None of the values below was calculated or measured; each is a machine-learned estimate of what the named method would yield. Some random noise has been added.

The entry for the Ge_Ga-Au_i complex in zinc-blende gallium(III) antimonide records the surrogate HSE06 binding energy (isolated defects minus complex) for neutral defects as 0.3 eV.
Estimated Eb for neutral defects (isolated defects minus complex) for the Si_Ga–O_i center in gallium antimonide-I (surrogate HSE06): 1.2 eV.
The surrogate HSE06 result for the complex binding energy for neutral pair from neutral constituents (positive if bound) of a B–B defect pair (B_Ga–B_Ga) in GaAs is 0.17 eV.
The Eb for neutral defects (positive if bound) obtained with surrogate HSE06 for a Si atom occupying a N lattice site complexed with a Pt interstitial defect in 2H-aluminum nitride is 6.4 eV.
If you need the binding energy (positive if they attract) (between neutral defects) for Pd<sub>i</sub>–Pt<sub>i</sub> in baddeleyite (zirconia), surrogate HSE06 gives about 0.2 eV.
The binding energy (positive if they attract) (between neutral defects) that surrogate HSE06 assigns to the Sc_i–Pd_i pair in 3C-SiC is 3.3 eV.
Result for a defect pair of a Cr substitutional on Zn and a Br substitutional on S (CrZn–BrS) in cubic zinc(II) sulfide, surrogate HSE06 level, association energy for neutral defects (positive if bound): 0.9 eV.
For a system consisting of Cl on P's site next to interstitial H in zinc-blende GaP (F-43m), the surrogate HSE06 binding energy (positive if they attract) (between neutral defects) is 1.6 eV.
The surrogate HSE06 result for the pair binding energy (neutral defects, energy cost of separating the pair) of Mo on Al's site next to interstitial Co in α-Al2O3 (R-3c) is 2.23 eV.
We consider the Bi–Bi complex (BiN–BiN) in BN (F-43m), for which the surrogate HSE06 binding energy (positive if they attract) (between neutral defects) is 0.9 eV.
Based on surrogate HSE06, the complex binding energy (positive = bound) for neutral pair from neutral constituents for a pair made of vanadium in an interstitial position and Ru in an interstitial position in C-type O3Sc2 is estimated at 0.6 eV.
With exchange and correlation described by surrogate HSE06, the binding energy of the complex (neutral pair from neutral constituents, energy released on pairing) for P on O's site next to interstitial Pt in alpha-quartz GeO2 (P3121) is 4.66 eV.
With surrogate HSE06, the binding energy Eb for neutral pair from neutral constituents (energy released on pairing) for the complex formed by a Te-for-O substitution and interstitial Sc (Te(O)–Sc(i)) in rutile germanium dioxide is -0.9 eV.
Our surrogate HSE06 estimate of the pair binding energy for neutral pair from neutral constituents (positive means attraction) for As on O's site next to Cd on Hf's site in HfSiO4 (I41/amd) is 3.39 eV.
In the case of Hf on Cd's site next to interstitial Pd in zinc-blende CdTe (F-43m), the binding energy (positive if they attract) (between neutral defects) from surrogate HSE06 is 0.91 eV.
The value we adopt for the surrogate HSE06 pairing energy (energy cost of separating the pair) for neutral defects of the Na(i)–V(O) center in hafnon (hafnium silicate) is 2.0 eV.
For the binding energy E_b for neutral defects (energy cost of separating the pair) for the Fe–Pd complex (Fe_B–Pd_i) in zinc-blende boron nitride, the surrogate HSE06 value is 3.0 eV.
The value we adopt for the surrogate HSE06 binding energy (neutral defects, > 0 is attractive) of S on Te's site next to interstitial Ta in ZnTe (F-43m) is 0.50 eV.
